Rough figures, taken from calculations and perturbed at random.

The predicted E_bind for (La_Zr–Ti_Zr)²⁺ from La_Zr¹⁺ + Ti_Zr¹⁺ (energy cost of separating the pair) for a pair made of Ti substituting for Zr and La substituting for Zr in monoclinic zirconium oxide (remark: the host may rearrange around La_Zr–Ti_Zr(+2); the host may rearrange around La_Zr(+1)), using approximate r²SCAN, is about 0.33 eV.
[approximate r²SCAN] The E_bind for (v_O–v_O)⁴⁻ from v_O²⁻ + v_O²⁻ (energy cost of separating the pair) for an oxygen divacancy in hexagonal lanthanum(III) oxide (#164) is about 0.18 eV.
Approximate r²SCAN predicts the E_bind for (N_O–N_O)⁰ from N_O⁰ + N_O⁰ (energy cost of separating the pair) for N on O's site next to N on O's site in theta-Al2O3 (C2/m) to be about 2.00 eV.
When a pair made of Zr substituting for Y and Al substituting for Y in cubic yttrium(III) oxide is treated with approximate HSE, the E_bind for Fermi energy at the conduction band edge (energy cost of separating the pair) is about 0.18 eV.
For a pair made of a substitutional Sn impurity and a substitutional Mg impurity in diamond (carbon), the E_bind for Fermi energy at mid-gap (energy cost of separating the pair) at the approximate HSE level of theory is about 5.05 eV.
Approximate r²SCAN predicts the E_bind for (Al_Zn–v_Zn)¹⁻ from Al_Zn¹⁺ + v_Zn²⁻ (energy cost of separating the pair) for a pair made of a Zn vacancy defect and Al substituting for Zn in indium gallium zinc oxide (#10, atomically ordered alloy) to be 0.8 eV.
Next is a pair made of Cr in an interstitial position and a substitutional Au impurity in diamond cubic elemental silicon (#227), where approximate HSE puts the E_bind for Fermi energy at mid-gap (energy cost of separating the pair) at about 1.28 eV.
The approximate r²SCAN result for the E_bind for (Y_Al–Hᵢ)¹⁺ from Y_Al⁰ + Hᵢ¹⁺ (energy cost of separating the pair) of a pair made of H in an interstitial position and Y substituting for Al in sapphire (aluminium oxide) is 0.34 eV.
Entry for a pair made of Sn substituting for Ga and N substituting for O in monoclinic gallia: approximate HSE E_bind for Fermi level at the host's own trapped hole's level (energy cost of separating the pair) = about -2.50 eV.
Note that the approximate HSE E_bind for Fermi energy at the conduction band edge (energy cost of separating the pair) for a pair made of F in an interstitial position and Mg substituting for Zr in monoclinic zirconium oxide (#14) (remark: Mg_Zr–F_i can rearrange into a lower defect; F_i can rearrange into a lower defect) is about -0.14 eV.
